monoclinic RaCe₂In₄Te₃Se₇ [C2] by ML-r2SCAN → distance to the next conduction band of its spin 0.0 eV